About these data: all values are estimated by a machine-learned model of the named method and are neither calculated nor measured. Some random noise has been added.

If you need the neutral-pair binding energy for the nearest-neighbour pair of the S-on-C substitution and Au occupying one Si site in 4H-SiC, surrogate HSE06 gives 4.1 eV.
Within surrogate HSE06, the binding energy for a defect pair in Y2O3 (Ia-3) with Ge on the Y sublattice next to P substituting for O (remark: all defects neutral) comes to 5.1 eV.
At the surrogate HSE06 level, the pair binding energy (neutral charge states, negative if unbound) for interstitial Au adjacent to interstitial W in Si (Fd-3m) is 0.45 eV.
System: zinc-blende GaSb containing F at a site normally held by Sb and substitutional Nb on the Ga site as nearest neighbours; functional: surrogate HSE06; binding energy (neutral pair relative to its separate neutral parts, positive if bound): 0.97 eV.
Next is the Rh(111)-on-MoN(10-11) (δ-MoN structure) interface carrying S impurities at 1.4e15 cm⁻² (remark: not checked against measurements), where surrogate r2SCAN puts the interfacial work of separation (both surfaces relaxed, impurity retained by the one that binds it more strongly) at 1.87 J/m².
The surrogate r2SCAN functional places the minimum segregation energy (interface minus semiconductor interior, at the most favourable site) for the Nb interstitial at the buried interface of CrGe (FeSi type)-covered Si(111) (remark: an idealized interface) at -1.8 eV.
For a cluster of three Al substituted next to a vacancy in Si with the Zn_i defect attached, surrogate HSE06 gives the interstitial binding energy (relative to the existing neutral cluster and a distant neutral interstitial, positive if bound) as 2.30 eV.
Here the relaxed work of separation (impurity left on the energetically preferred surface) for the CuAu(101)/Hf-ended aluminium diboride-type HfB2(0001) interface after the addition of a sheet density of 2.6e14 S atoms per cm² (remark: this method has passed no lab check, and failed one on pairs that react) is given by surrogate r2SCAN+rVV10 as 2.03 J/m².
When one Nb atom in an interstitial position and a single La atom replacing Be in adjacent positions in the wurtzite BeO lattice is treated with surrogate HSE06, the defect binding energy (pair and separate parts all uncharged, positive means bound) is 0.60 eV.
For one Ag atom in an interstitial position and a single Nb atom replacing Ge on neighbouring sites in SiGe, the association energy (energy released on pairing, with all species neutral) expected from surrogate HSE06 is 1.83 eV.
Surrogate r2SCAN+rVV10 puts the work of separation (relaxed, with the impurity staying on whichever surface gives the lower energy) for Sn(100) deposited over C at an areal density of 6.0 nm^-2 on Al2O3(0001) (corundum structure) (remark: this method failed a lab check: a work of adhesion's change between two substrates) at 0.51 J/m2.
Applied to Sn(100) deposited over S at a coverage of 0.94 ML on rock salt-type VC(110) (remark: not checked against measurements), surrogate r2SCAN gives the work of separation (relaxed, with the impurity staying on whichever surface gives the lower energy) as about 0.2 J/m2.
For interstitial S next to a single As atom replacing N in bulk hexagonal BN (remark: all defects neutral), the pairwise binding energy expected from surrogate HSE06 is about 2.42 eV.
